Estimates, from a fitted model

# ML-estimated band gap energy [electron volts]; ML-estimated Debye temperature [kelvins]; ML-estimated volume modulus [GPa]; ML-estimated thermal conductivity [W m⁻¹ K⁻¹]; ML-estimated volume per atom [Å^3]
Ti₀.₉₇Fe₀.₀₃O₂ [P4₂/mnm] 3.0 757 220 6.4 10.39
Sr4Sb2S 1.3 232 39.5 1.06 33.1
Er₀.₉Dy₀.₁CoO₃ 1.6 492 210 3.59 10.24
BaAg2(PS3)2 2.9 214 31.9 0.55 22.7
TeAl₂O₆ 4.9 808 232 28.0 9.53
Rb₂Ni₃O₄ 2.1 265 51 3.26 16.05
Ba₂GdInS₅ 2.9 246 51 0.99 26.5
Na₂NiC₂ 1.5 342 41.8 4.67 16.71
Zr₀.₆₂Ta₁.₃₈N₃.₀₃O₀.₁₂ 1.7 477 266 5.4 11.19
Ga₂HgO₄ 3.0 327 160 4.25 11.86
CsLuGe₃Se₈ 2.0 167 22.5 0.57 29.3
ErV₁.₈₄Fe₀.₁₆BiO₈ 2.2 358 109 2.13 13.55
WS₀.₈₂Se₁.₁₈ 1.8 240 54 38.1 19.22
Al₀.₀₅Ga₀.₉₅Sb 0.78 272 56 14.8 28.5
BaTa₃AgO₉ 3.4 361 154 1.48 13.19
BaGaSOBr 3.7 209 35.2 1.21 24.7